Y3Hf3CoSn2 [P21] by ML-DFT-r2SCAN -> single-crystal elastic constant C44 57 GPa
Ce3Sn2Sb2AsSe2 [Amm2, No. 38] by ML-DFT-r2SCAN -> single-crystal elastic constant C44 37 GPa
Ta2Cr2GaC3 [R3m, No. 160] by ML-DFT-r2SCAN -> single-crystal elastic constant C44 138 GPa
Cs3NaSn4 [Cmcm, No. 63] by ML-DFT-r2SCAN -> single-crystal elastic constant C44 3 GPa